Machine-learning estimates.

Within ML-r²SCAN, the CsYSe2(10-14) surface [R-3m] is found to have a surface energy of 0.3 J/m².

Within ML-r²SCAN, the AgCr6Te8(0001) surface [R-3] is found to have a surface energy of 0.3 J/m².

Within ML-r²SCAN, the Ti8Cu49Mo15(210) surface [P2] is found to have a surface energy of 2.2 J/m².

Within ML-r²SCAN, the Fe4AlGe3(0001) surface [R3] is found to have a surface energy of 1.3 J/m².